- melt-quenched amorphous Hf–Si–Ta–O (11.7 at.% Hf, 10.5 at.% Si, 9.5 at.% Ta and 68.3 at.% O): ML-r²SCAN+rVV10 (remark: a learned potential made the glass) ΔE_f -3.22 eV/atom
- amorphous Si53Sn43Al4 oxide: ML-r²SCAN+rVV10 (remark: a learned potential made the glass) ΔE_f -2.38 eV/atom